ML-r2SCAN+rVV10 with HSE06 band edges predicts that tetragonal Co2B (101) on top of tetragonal MgTa2O6 (100) (remark: this method failed a lab check) has an electron barrier of 0.91 eV.
ML-r2SCAN+rVV10 with HSE06 band edges gives hexagonal Cr2AlC (0001) on top of trigonal Ge2Sb2Te5 (0001) (remark: this method failed a lab check) an electron barrier of -0.08 eV.
ML-r2SCAN+rVV10 with HSE06 band edges predicts that P63/mmc Zr2InN(0001) on I41/amd TiO2(112) (remark: this method failed a lab check) has an electron barrier of 0.11 eV.
ML-r2SCAN+rVV10 with HSE06 band edges gives tetragonal ZrH2 (112) on top of cubic BN (110) (remark: this method failed a lab check) an electron barrier of 2.82 eV.
ML-r2SCAN+rVV10 with HSE06 band edges gives hexagonal Dy (10-10) on top of tetragonal Pr2O2Te (103) (remark: this method failed a lab check; 4f levels left out) an electron barrier of 0.39 eV.
ML-r2SCAN+rVV10 with HSE06 band edges predicts that Fm-3m ScSe(100) on I41/a SrMoO4(112) (remark: this method failed a lab check) has an electron barrier of 0.40 eV.
ML-r2SCAN+rVV10 with HSE06 band edges predicts that cubic TbZn (110) on top of orthorhombic MgGeN2 (100) (remark: this method failed a lab check; 4f levels left out) has an electron barrier of 1.75 eV.
ML-r2SCAN+rVV10 with HSE06 band edges gives cubic NiAl (110) on top of cubic CaF2 (111), lattice match 2 (remark: this method failed a lab check) an electron barrier of 3.22 eV.
ML-r2SCAN+rVV10 with HSE06 band edges gives Fm-3m Au(111) on P4/nmm BaHCl(001) (remark: this method failed a lab check) an electron barrier of 2.65 eV.
ML-r2SCAN+rVV10 with HSE06 band edges predicts that cubic LaMg3 (110) on top of cubic CdSe (110), lattice match 3 (remark: this method failed a lab check) has an electron barrier of -0.37 eV.
ML-r2SCAN+rVV10 with HSE06 band edges predicts that P4/nmm ZrSiSe(001) on I4/mmm SnF4(001) (remark: this method failed a lab check) has an electron barrier of -0.04 eV.
ML-r2SCAN+rVV10 with HSE06 band edges gives W (110) [Im-3m] on top of rhombohedral NiCl2 (0001) (remark: this method failed a lab check) an electron barrier of 1.22 eV.